Estimates for ideal, clean interfaces

crystal  theory  remark  work of separation per unit area [J/m2]
I41/amd Sn(110) on Fm-3m SrS(100)  ML-r²SCAN+rVV10  this method failed a lab check: work of separation  0.42
Cd(101̄1) [P6₃/mmc] covered by Ni₃Sn₄(201̄) [C2/m]  ML-r²SCAN+rVV10  -  1.75